Estimates, from a fitted model

# ML-estimated band gap [electron volts]; ML-estimated Debye temperature θ_D [K]; ML-estimated bulk modulus [GPa]; ML-estimated melting point [K]
Mg0.1Ca0.9O = 6.76 648 116 2646
RbAsSF4 = 3.86 176 11.5 447
Pb0.9Ge0.1S = 0.84 185 42.8 1138
AgLa2RbS4 = 2.53 233 46.3 1505
AlB4N5 = 6.01 1308 270 1788
Ba1.46La0.54FePO6 = 2.45 392 98 1676
Ag2S3Se = 1.85 177 31.4 707
WZnNb4MnO16 = 2.58 449 157 1547
Bi3Ag8Al2K3S13 = 1.60 198 40.6 1051
FeO3Cl11 = 2.12 178 11.6 311
GaInMg2O5 = 4.18 523 160 2106
Ga0.89In0.11As0.76Sb0.24 = 0.84 303 68 1189
Cs2ZnGe2Se6 = 2.21 153 17.2 953
Ba5Al2Se8 = 3.01 201 37.1 1590
Te0.08PbSe0.92 = 0.19 170 51 1300
CdSr2S3 [Pnma] = 3.09 273 54 1569